ML-r2SCAN+rVV10 with HSE06 band edges predicts that cubic ZnTe(110) on top of tetragonal SnO2(110), fit 2 has an E_c(ZnTe) - E_c(SnO2) of 2.0 eV.
ML-r2SCAN+rVV10 with HSE06 band edges gives tetragonal Ca4As2O(101) on top of orthorhombic Sr2Ge(100) an E_c(Ca4As2O) - E_c(Sr2Ge) of 0.2 eV.
ML-r2SCAN+rVV10 with HSE06 band edges gives monoclinic In2Si2O7(010) on top of cubic PbSe(100), fit 2 an E_c(In2Si2O7) - E_c(PbSe) of 1.1 eV.
ML-r2SCAN+rVV10 with HSE06 band edges gives Cmcm Ta3N5(110) on P3221 SiO2(10-10) an E_c(Ta3N5) - E_c(SiO2) of -3.3 eV.
ML-r2SCAN+rVV10 with HSE06 band edges predicts that cubic BaSnO3(110) on top of tetragonal Ca4Sb2O(001), fit 2 has an E_c(BaSnO3) - E_c(Ca4Sb2O) of -2.0 eV.
ML-r2SCAN+rVV10 with HSE06 band edges gives Cmcm Ta3N5(110) on F-43m AlAs(100) an E_c(Ta3N5) - E_c(AlAs) of -1.2 eV.
ML-r2SCAN+rVV10 with HSE06 band edges gives tetragonal AlGaAs2(100) [zincblende (110)] on top of cubic LaN(100), fit 2 an E_c(AlGaAs2) - E_c(LaN) of 1.6 eV.
ML-r2SCAN+rVV10 with HSE06 band edges predicts that cubic YPtSb(110) on top of cubic GeTe(100), fit 3 has an E_c(YPtSb) - E_c(GeTe) of 0.4 eV.
ML-r2SCAN+rVV10 with HSE06 band edges gives cubic NaCl(100) on top of cubic BaSnO3(110), fit 2 an E_c(NaCl) - E_c(BaSnO3) of 3.7 eV.
ML-r2SCAN+rVV10 with HSE06 band edges gives cubic LiCl(100) on top of cubic ZnSe(110) an E_c(LiCl) - E_c(ZnSe) of 3.4 eV.
ML-r2SCAN+rVV10 with HSE06 band edges gives tetragonal InGaAs2(001) [zincblende (100)] on top of Na2S3(110) [Cmc21] an E_c(InGaAs2) - E_c(Na2S3) of -0.7 eV.
ML-r2SCAN+rVV10 with HSE06 band edges predicts that R-3m KPrO2(10-14) on P4/nmm PrOCl(001) (remark: 4f levels left out) has an E_c(KPrO2) - E_c(PrOCl) of 2.0 eV.